## C13H9FO3 (P-1), at 300 K
ML-r2SCAN results
lattice heat conductivity: 1.91 W/m·K

## CsLi2LaAs2 (P-3m1, #164), at a temperature of 300 K
ML-r2SCAN results
lattice heat conductivity: 2.29 W/m·K

## H2ScInO4 (P-3m1, #164), at a temperature of 300 K
ML-r2SCAN results
lattice heat conductivity: 13.0 W/m·K

## SrMnTeO6 (P312, #149), at a temperature of 300 K
ML-r²SCAN+U results
lattice heat conductivity: 10.1 W/m·K